Calculated results with some random noise added

According to approximate r²SCAN, vacancy-mediated Ga diffusion on the B sublattice in zinc blende BN (triply negative) has a migration barrier for 3D percolation of 3.44 eV.